Please note that all values here are machine-learned estimates of the indicated method's results, not actual calculations or measurements. Some random noise has been added.

At the surrogate HSE06 level, the attachment energy (one extra neutral interstitial joining a neutral cluster, positive if bound) for one chromium atom in an interstitial position bound to a monovacancy with three Bi substituted in its first shell in diamond-cubic Ge is 1.4 eV.
The surrogate HSE06 prediction for the binding energy of the added interstitial of the vacancy-centred Zn4V cluster in Ge after capturing an interstitial tantalum atom (remark: all defects neutral) is about 2.5 eV.
At the surrogate HSE06 level, the E_bind (positive if bound) for neutral pair from neutral constituents for P on Ge's site next to Se on Ge's site in zinc-blende SiGe (F-43m, an ordered alloy) is about 0.5 eV.
If you need the attachment energy (one extra neutral interstitial joining a neutral cluster, positive if bound) for an extra oxygen atom between lattice sites held at a vacancy whose nearest neighbours include one Ga in germanium, surrogate HSE06 gives 2.2 eV.
The surrogate HSE06 functional places the neutral-interstitial binding energy for a dopant-vacancy complex of composition As4V in Si with one palladium atom in an interstitial position attached at 1.9 eV.
For the attachment energy (one extra neutral interstitial joining a neutral cluster, positive if bound) for the defect in silicon (Si) made by adding the O_i defect to a vacancy decorated with one As on adjacent substitutional sites, the surrogate HSE06 value is 2.6 eV.
The surrogate HSE06 functional places the pair binding energy (positive means attraction) for neutral pair from neutral constituents for a C_Ge-Ni_Ge pair in diamond-cubic germanium (Fd-3m, cubic) at -0.1 eV.
Based on surrogate HSE06, the binding energy E$_b$ (positive means attraction) for neutral pair from neutral constituents for the Br$_{\mathrm{Ge}}$–Na$_{\mathrm{Ge}}$ center in zinc-blende Si$_{0.5}$Ge$_{0.5}$ (ordered alloy phase) is estimated at 2.9 eV.
Using surrogate HSE06, we find that the sequential binding energy (energy with which the preformed neutral cluster holds one further neutral interstitial) for the vacancy-dopant cluster BV in diamond cubic Si after capturing one sulfur atom in an interstitial position is 5.82 eV.
Surrogate HSE06 total vacancy-dopant binding energy for the vacancy-dopant cluster In2As2V in diamond cubic Si (Fd-3m) (remark: all defects neutral): about 6.4 eV.
The surrogate HSE06 prediction for the pair binding energy for neutral pair from neutral constituents (energy released on pairing) of a lithium–tin defect pair (Li_Ge–Sn_Si) in zinc-blende SiGe (F-43m, cubic, ordered alloy structure) is 1.12 eV.
For a system consisting of the dopant-decorated vacancy Sn2V in diamond cubic Si (Fd-3m) with fluorine at an interstitial site attached, the surrogate HSE06 interstitial trapping energy (energy before capture minus energy after, neutral charge states throughout) is about 2.26 eV.
Surrogate HSE06 predicts the binding energy for neutral pair from neutral constituents (energy released on pairing) for Cr on Si's site next to Se on Si's site in diamond cubic Si (Fd-3m) to be about 2.2 eV.
[surrogate HSE06] The capture energy (drop in energy on adding one neutral interstitial to the neutral cluster) for the hafnium interstitial held at a single AsV defect in silicon-I is 3.4 eV.
The surrogate HSE06 data give the total vacancy-dopant binding energy for a vacancy whose nearest neighbours include three N and one In in Si (remark: all defects neutral) as 8.81 eV.
For the Cl interstitial paired with a substitutional Te dopant (Cl_i–Te_Si) in diamond cubic Si (Fd-3m), surrogate HSE06 gives the binding energy (positive if they attract) (between neutral defects) as 0.10 eV.
